Estimated by a model fitted to DFT

surrogate HSE06 gives a Ga–Na defect pair (Ga_Sn–Na_Sn) in rutile SnO2 (space group P42/mnm, No. 136) (remark: shallow levels aren't counted) a transition level above valence band (+1/0) of 0.43 eV.
estimated HSE06 gives a Cd–vacancy defect pair (Cd_Ge–Vac_Ge) in hexagonal GeO2 (remark: shallow levels aren't counted) a transition level above valence band (-1/-2) of 2.96 eV.